Estimated by a model fitted to DFT

YP(100)/CuAl(001) stack
functional: ML-r2SCAN+rVV10
work of separation: 1.78 J/m^2